Calculated results with some random noise added

{"compound": "O2Zr", "space_group": "P42/nmc", "system": "Cl diffusing interstitially, tetragonal, charge state -1", "method": "approximate DFT-r2SCAN", "remark": "The r2SCAN search in the smaller supercell gave a path whose top lies 0.7 eV above this path's highest saddle in that same cell; With this defect the whole of the smaller supercell can distort from the tetragonal structure, and fall in r2SCAN by 1.8 eV; The lowest form's or the saddle's largest moves, in the smaller cell and then in HSE06, add up to over 0.8 Å, so HSE06's value is less sure", "E_mig within the (0 0 1) plane [eV]": 1.09}